Machine-learning estimates, not calculations

Q: What does ML-estimated HSE06 give for a complex of P substituting for N and Y replacing a Ga atom in wurtzite GaN?
A: The binding energy associated with P_N(+1) + Y_Ga(0) → P_N–Y_Ga(+1) is -0.18 eV.

Q: What does ML-HSE06 give for interstitial C next to interstitial Cu in 4H-SiC (P63mc)?
A: The binding energy (Fermi level at mid-gap) is 1.04 eV.